Estimated by a model fitted to DFT

Cmc21 Ca3Ti2O7(100) on C2/c BiO2(100) was studied in estimated r2SCAN+rVV10, where its ideal work of separation (W_sep) equals 0.84 J/m2.

Cmcm ScGe(111)/I4/m Nb4N5(100) was studied in estimated r2SCAN+rVV10, where its ideal work of separation (W_sep) equals 2.05 J/m2.

Within estimated r2SCAN+rVV10, Pbam Y4C5(010)/Pnma MgB4(100) (remark: this method failed a lab check: work of separation) is found to have an ideal work of separation (W_sep) of 2.37 J/m2.

Within estimated r2SCAN+rVV10, P-6m2 ZrTe(11-20)/I4/mcm V5Si3(110) is found to have an ideal work of separation (W_sep) of 2.76 J/m2.

Within estimated r2SCAN+rVV10, Pnma TlAgTe(100)/Pnna GeAsSe(001) is found to have an ideal work of separation (W_sep) of 0.28 J/m2.

Pm-3m RuAl(100)/R3c Ag3AsS3(11-20) was studied in estimated r2SCAN+rVV10 (remark: this method failed a lab check: work of separation), where its ideal work of separation (W_sep) equals 3.09 J/m2.

Within estimated r2SCAN+rVV10, Ccce AuSn4(010)/P6/mmm ZrB2(10-11) is found to have an ideal work of separation (W_sep) of 1.86 J/m2.

P4/mmm FePd(001)/I-4 Cu2ZnGeTe4(001) was studied in estimated r2SCAN+rVV10 (remark: this method failed a lab check: work of separation), where its ideal work of separation (W_sep) equals 2.37 J/m2.

Within estimated r2SCAN+rVV10, Pm-3m ThRh3(110)/P4/mmm PdHg(111) is found to have an ideal work of separation (W_sep) of 3.18 J/m2.

Fd-3m LaNi2(111)/R-3m Ba3As2O8(0001) was studied in estimated r2SCAN+rVV10 (remark: this method failed a lab check: work of separation), where its ideal work of separation (W_sep) equals 0.88 J/m2.

Within estimated r2SCAN+rVV10, Pnma IrGe(001) on P-6m2 InSe(0001) (remark: this method failed a lab check: work of separation) is found to have an ideal work of separation (W_sep) of 0.48 J/m2.

Within estimated r2SCAN+rVV10, Cmcm ZrSi2(001)/P6_3/mmc Hf(10-11) is found to have an ideal work of separation (W_sep) of 3.99 J/m2.

Within estimated r2SCAN+rVV10, C2/m TiO(20-1)/C2/m CuAl(11-2) is found to have an ideal work of separation (W_sep) of 2.13 J/m2.

Within estimated r2SCAN+rVV10, P63/mmc AuSn(10-11) on P213 CoSi(100) is found to have an ideal work of separation (W_sep) of 2.05 J/m2.

Within estimated r2SCAN+rVV10, P4/mmm NbRu(110)/I4/mmm Ba2HfS4(001) (remark: this method failed a lab check: work of separation) is found to have an ideal work of separation (W_sep) of 1.53 J/m2.

Pnma SrZrO3(010)/I4/mmm Ba2ZrO4(001) was studied in estimated r2SCAN+rVV10, where its ideal work of separation (W_sep) equals 2.67 J/m2.